Approximate values: calculated results with some random noise added.

With exchange and correlation described by approximate r²SCAN, the segregation energy from bulk AlAs for Si replacing Al or Ga at the interface of AlAs grown on GaAs(001) (areal density 0.78 × 10¹⁴ cm⁻²) is about 0.03 eV.
Modelling Si0.5Ge0.5 on Ge(001) with a substitutional Zn impurity (Ge or Si site) at the interface (areal density 0.78 × 10¹⁴ cm⁻²) (remark: the alloy is an ordered stand-in) with approximate r²SCAN, one finds that the impurity energy at the interface relative to the Ge interior is about 0.1 eV.
For In replacing Al or Ga at the interface of Al0.25Ga0.75As grown on GaAs(001) (areal density 1.56 × 10¹⁴ cm⁻²), the approximate r²SCAN segregation energy from bulk GaAs is -0.01 eV.
The impurity energy at the interface relative to the Si interior for an interfacial Al_Ge or Al_Si defect in the Ge/Si(111) heterostructure (areal density 1.95 × 10¹⁴ cm⁻²), according to approximate r²SCAN, is -0.6 eV.
System: an interfacial Fe impurity occupying the Al, Ga or In site in the In0.5Al0.5As-on-In0.5Ga0.5As(001) heterostructure (areal density 1.44 × 10¹⁴ cm⁻²); functional: approximate r²SCAN; segregation energy from bulk In0.5Ga0.5As: about -0.01 eV.
The impurity energy at the interface relative to the Si interior obtained with approximate r²SCAN for an interfacial P_Ge or P_Si defect in the Ge/Si(001) heterostructure (areal density 1.69 × 10¹⁴ cm⁻²) is 0.1 eV.
Approximate r²SCAN | carbon occupying the antimony site at the boundary between the InAs layer and the underlying GaSb(001) (areal density 1.33 × 10¹⁴ cm⁻²) | segregation energy from bulk GaSb | about -0.2 eV
For C replacing As or P at the interface of In0.5Al0.5As grown on InP(001) (areal density 1.43 × 10¹⁴ cm⁻²), the segregation energy from bulk In0.5Al0.5As at the approximate HSE06 level of theory is about 0.18 eV.
The short answer is that the approximate HSE06 segregation energy from bulk Si0.5Ge0.5 for S in place of Ge or Si at the interface of Si0.5Ge0.5 on Si(111) (1.95×10¹⁴ per cm²) (remark: the alloy is an ordered stand-in) is about -0.2 eV.
Our approximate r²SCAN estimate of the segregation energy from bulk In0.5Ga0.5As for Ge in place of Al, Ga or In at the interface of In0.5Al0.5As on In0.5Ga0.5As(001) (1.44×10¹⁴ per cm²) is about 0.02 eV.
